Q: What does ML-r2SCAN+U give for Na3MnIn3O8 (P31m) (at 300 K)?
A: The isotopically pure lattice thermal conductivity is 6.8 W/(m K).

Task: estimate the ML model of the study of adsorption in HSE06 (starting from r2SCAN's structures) result for a (100)-oriented Zn₂GeSiP₄ surface (I4̄, #82).
Answer: adsorption energy of S by HSE06 -1.46 eV

Task: estimate the ML-r2SCAN+rVV10 with HSE06 band edges result for R-3 CaSnF6(01-12) on Ia-3 In2O3(100).
Answer: valence offset (film less substrate) -3.67 eV

Task: estimate the ML-HSE06+D3 result for ZrGeO₃ (R3̄, #148).
Answer: estimated band gap 3.00 eV

Task: estimate the ML-r2SCAN result for HoRuF7 (P21/c) (remark: 4f levels left out).
Answer: estimated band gap 0.70 eV

Task: estimate the ML-r2SCAN result for Na₂ErAg₇GeO₈ (Pnma, #62).
Answer: electronic permittivity 5.17

Task: estimate the ML-r2SCAN with HSE06 band edges result for Pr on Al's site in Al4C3 (R-3m) (in the growth that favours it most) (remark: further charges may be stable).
Answer: formation energy with Fermi level in mid gap 2.90 eV

Task: estimate the ML-r2SCAN+rVV10 result for P6̄2m CaAgP (0001) grown on P6₃mc GaN (112̄0) (remark: this method failed a lab check).
Answer: work of separation 1.22 J/m²

Task: estimate the ML-r2SCAN with HSE06 band edges result for a vacant nitrogen site (Va_N) in ZnBeSi₂N₄ (Pna2₁, #33) (defect formation energy minimized over growth conditions) (remark: further charges may be stable).
Answer: formation energy with Fermi level in mid gap 2.98 eV

Task: estimate the ML-r2SCAN+rVV10 with HSE06 band edges result for I4/mmm Bi2O2Se(101) on P3221 SiO2(10-10).
Answer: valence offset (film less substrate) 2.67 eV

Q: What does ML-r2SCAN+D4 give for a (111)-oriented pyrite-type CoPS surface?
A: The surface energy is 1.89 J/m2.

Task: estimate the ML-r2SCAN, quasi-harmonic to first order result for Cd₃BeSe₄ (I4̄2m, #121).
Answer: mean linear thermal expansion at 300 K by r2SCAN 6.3 10⁻⁶/K

Task: estimate the ML-r2SCAN+rVV10 result for amorphous Ba₅₇Se₂₁S₂₂ (at.%) (remark: a learned potential made the glass).
Answer: formation energy -1.76 eV/atom

Task: estimate the ML model of a learned potential result for amorphous Si₂₀As₉Te₇₁ (at.%).
Answer: density 4.78 g/cm³

Q: What does ML-PBE0 give for RbScZnF₆ (Pnma, #62)?
A: The estimated band gap is 8.52 eV.

Task: estimate the ML-RPBE result for the (111) surface of CuZn3 (Pm-3m).
Answer: adsorption energy of N by RPBE 1.36 eV